Crystal	Symmetry	Theory	Remark	Result
ZnP$_2$Ru$_{12}$Pt$_6$	P$\bar{1}$, #2	ML-r2SCAN meta-GGA	-	ΔH$_f$ -0.15 eV per atom
amorphous Hf97Zr3 oxide	-	ML-r²SCAN+rVV10	a learned potential made the glass	density 9.43 g/cm³